Calculated results with some random noise added

monoclinic HfO2, Si on Hf's site next to Ti on Hf's site / approximate HSE06 (remark: the host may rearrange around Si_Hf–Ti_Hf(+2)) / binding energy (positive if they attract) (Fermi level at the host's own trapped hole's level) 0.34 eV